# Machine-learning estimates

formula, method, interface energy [J/m²]
FeB4 on β-Ga2O3(-201), ML-r²SCAN, 1.1
erbium dihydride/AlGaSb₂(110) Schottky junction, ML-r²SCAN, 0.5
Cr₃Ga/germanium(110) Schottky junction, ML-r²SCAN, 1.5
Ru₂B₃/indium phosphide (110) Schottky junction, ML-r²SCAN, 1.2
titanium carbide/gallium phosphide (110) Schottky junction, ML-r²SCAN, 0.5
YGe/Ga₂AsSb(001) Schottky junction, ML-r²SCAN, -0.3
Nb3Ir on CdS(0001), ML-r²SCAN, 0.3
ruthenium diboride/diamond(111) Schottky junction, ML-r²SCAN, 3.6
tungsten mononitride/beryllium telluride (110) Schottky junction, ML-r²SCAN, -0.9
Hf₅Si₃/β-Ga₂O₃(2̄01) Schottky junction, ML-r²SCAN, -2.9
PdGa5 on AlGaN2(000-1), ML-r²SCAN, 1.3
Zr₂Rh/aluminum antimonide (001) Schottky junction, ML-r²SCAN, 0.1